Task: estimate the ML-r2SCAN result for TaC on CdS(0001).
Answer: interface energy per unit area 0.23 J m-2

Task: estimate the ML-HSE06 result for Au2Pt2SrCl2O6 (P21/m).
Answer: predicted band-gap energy 1.29 eV

Task: estimate the ML-r2SCAN result for a dilute Mo solute in Ir (Fm-3m).
Answer: enthalpy of solution from the pure element -1.18 eV

Q: What does ML-r2SCAN give for a neutral Pa vacancy in PaScTc2 (Fm-3m) (Pa-rich)?
A: The formation energy E_f is 3.19 eV.

Task: estimate the ML-r2SCAN+rVV10 result for aluminum yttrium oxynitride glass (Y/(Al+Y) = 0.16, N/(N+O) = 0.14) (remark: a learned potential made the glass).
Answer: mass density 3.52 g cm⁻³

Task: estimate the ML-HSE06+SOC result for the GaSb0.8125As0.1875/Zn0.25Cd0.125Mg0.625Se heterojunction, strained to AlAs (001) (remark: this method failed a lab check).
Answer: conduction-band offset (Zn0.25Cd0.125Mg0.625Se minus GaAs0.1875Sb0.8125) -0.05 eV

Task: estimate the ML-r2SCAN result for Rh15Sn6Ga10Cs (R-3m).
Answer: ΔH_f -0.54 eV/atom

Task: estimate the ML-r2SCAN result for Sr2Ga2O5 (Ima2).
Answer: predicted band-gap energy 2.46 eV

Q: What does ML-r2SCAN give for LaCu2Ga5 (Immm)?
A: The ΔH_f is -0.37 eV/atom.

Q: What does ML-PBEsol give for the (213) surface of YVMnSi2 (I-4m2)?
A: The workfunction is 3.86 eV.

Task: estimate the ML-r2SCAN+U result for a neutral O vacancy in MnHf(BO3)2 (R-3) (O-rich).
Answer: formation energy E_f 6.92 eV

Q: What does ML-HSE06 give for YMnTe4 (C2/m)?
A: The predicted band-gap energy is 0.00 eV.